Machine-learning estimates for materials that may not exist.

Compound & Symmetry & System & Method & Ionization potential [eV] \\
\hline
lanthanum hafnium oxide & C2/m & (110) face, from the bulk band edges & ML-DFT (r2SCAN) & 6.6 \\
SrTeSe3 & Pnma & (011) surface, from the bulk band edges & ML-hybrid DFT (HSE06) & 5.3 \\
YAlO$_{4}$ & C2/c & (110) face, from the bulk band edges & ML-hybrid DFT (HSE06) & 6.3 \\
Ba$_{3}$Mg$_{2}$Cu$_{2}$P$_{4}$ & P$\bar{3}$m1 & (0001) face, from the bulk band edges & ML-r2SCAN+rVV10 & 2.2 \\
BeSiAs$_{2}$ & I$\bar{4}$2d & (101) face, from the bulk band edges & ML-hybrid DFT (HSE06) & 5.1 \\
BaLaGaSe$_{4}$ & P2$_{1}$/m & (001) face, from the bulk band edges & ML-r2SCAN+rVV10 & 3.4 \\
RbBaAs & F-43m & (100) surface, from the bulk band edges & ML-hybrid DFT (HSE06) & 2.6 \\
BaCo$_{2}$(RuO$_{4}$)$_{2}$ & R$\bar{3}$ & (01$\bar{1}$2) face, from the bulk band edges & ML-r2SCAN+U & 5.0 \\
Mg3AlH7 & P63/mmc & (11-20) surface, from the bulk band edges & ML-hybrid DFT (HSE06) & 5.0 \\
Rb$_{2}$HgGeTe$_{2}$S$_{2}$ & C2 & (100) face, from the bulk band edges & ML-hybrid DFT (HSE06) & 5.3 \\
Y$_{4}$Al$_{6}$O$_{15}$ & C2/c & (100) face, from the bulk band edges & ML-DFT (r2SCAN) & 6.5 \\
ZrSn$_{4}$O$_{10}$ & P$\bar{1}$ & (001) face, from the bulk band edges & ML-DFT (r2SCAN) & 7.6 \\
Ba$_{2}$Te$_{2}$S$_{5}$ & P$\bar{1}$ & (012) face, from the bulk band edges & ML-DFT (r2SCAN) & 4.7 \\
SrTeO4 & P21/c & (001) surface, from the bulk band edges & ML-hybrid DFT (HSE06) & 6.7 \\
C$_{2}$H$_{8}$Br$_{2}$N$_{2}$Zn & Ima2 & (231) face, from the bulk band edges & ML-DFT (r2SCAN) & 6.8 \\
Cd$_{4}$Se$_{3}$S & R3m & (01$\bar{1}$8) face, from the bulk band edges & ML-DFT (r2SCAN) & 6.0 \\
YLi7O12 & Im-3 & (100) surface, from the bulk band edges & ML-DFT (r2SCAN) & 4.9 \\
Mg$_{3}$RuO$_{5}$ & C2/m & (111) face, from the bulk band edges & ML-r2SCAN+U & 4.2 \\
WMo2Te6 & P3m1 & (10-10) surface, from the bulk band edges & ML-r2SCAN+rVV10 & 4.9 \\
Ba$_{2}$ScS$_{3}$F & P4/nmm & (001) face, from the bulk band edges & ML-DFT (r2SCAN) & 4.5 \\
Mn2GeSe4 & Pnma & (110) surface, from the bulk band edges & ML-r2SCAN+U & 5.7 \\
C13H18N2O & P21 & (100) surface, from the bulk band edges & ML-DFT (r2SCAN) & 5.1 \\
SrMgF4 & Cmc21 & (110) surface, from the bulk band edges & ML-DFT (r2SCAN) & 8.1 \\
ScAlO3 & Pnma & (001) surface, from the bulk band edges & ML-hybrid DFT (HSE06) & 7.4 \\
CaGa$_{2}$P$_{2}$ & P6$_{3}$/mmc & (10$\bar{1}$0) face, from the bulk band edges & ML-DFT (r2SCAN) & 2.8 \\
CrPaO$_{4}$ & C2/m & (20$\bar{1}$) face, from the bulk band edges & ML-hybrid DFT (HSE06) & 7.0 \\
SrP$_{8}$N$_{14}$ & Cmcm & (010) face, from the bulk band edges & ML-DFT (r2SCAN) & 5.9 \\
rubidium hydride & Fm$\bar{3}$m & (310) face, from the bulk band edges & ML-hybrid DFT (HSE06) & 4.0 \\
Ca2ZrTiO6 & Fm-3m & (210) surface, from the bulk band edges & ML-hybrid DFT (HSE06) & 6.4 \\
germanium(IV) fluoride & I4/mmm & (110) face, from the bulk band edges & ML-DFT (r2SCAN) & 10.9 \\
TlCu3Ti2Se5 & Cmcm & (110) surface, from the bulk band edges & ML-DFT (r2SCAN) & 4.6 \\
(01-11)-oriented Li3LuAs2 surface & P-3m1, #164 & from the bulk band edges & ML-hybrid DFT (HSE06) & 3.4 \\